Values estimated by a neural network (not first-principles results)

[ML-r²SCAN+U] Zn2Sc2O5 in Pc, (010) surface plane, from the bulk band edges: EA = 2.88 eV
[ML-r2SCAN] SrIrIn2 in Cmcm, (041) surface: isotropic part of the surface stress tensor (positive for tension) = 0.82 N/m